* a-Hf-Al-Nb-O (cation ratio Hf:Al:Nb = 48:41:11): ML-DFT (r2SCAN) (remark: a learned potential made the glass) DC dielectric constant 15.6
* Ag2 Ge1 S2 Te1 (Cmc2₁): ML-DFT (r2SCAN) shear elastic modulus 13.9 GPa
* O2 Zr1 (P2₁/c), neutral Zr vacancy (VZr), Zr-rich: ML-DFT (r2SCAN) formation energy E_f 15.30 eV
* Ag1 Ca2 Ga7 (P4mm): ML-DFT (r2SCAN) shear elastic modulus 28.0 GPa
* Al7 Cr1 Ge8 O28 (P1): an ML model of an optimally tuned hybrid with spin-orbit coupling estimated energy gap 6.22 eV
* amorphous Ta23Ge13S48Te16: ML-hybrid DFT (HSE06) (remark: a learned potential made the glass) estimated E_gap (excl. tail states) 2.11 eV
* Ac1 Ga3 N5 Sc1 (P4/nmm), neutral N vacancy (VN), N-rich: ML-DFT (r2SCAN) formation energy E_f 1.32 eV
* a-Ta-Al-La-Si-O (cation ratio Ta:Al:La:Si = 51:30:11:8): ML-DFT (r2SCAN) (remark: a learned potential made the glass) DC dielectric constant 14.0